Output of a DFT surrogate for materials that may not exist

When AgNiTe [Pnma, #62] is calculated with ML-r2SCAN+rVV10, the D(E$_{F}$) is 0.508 per eV per atom.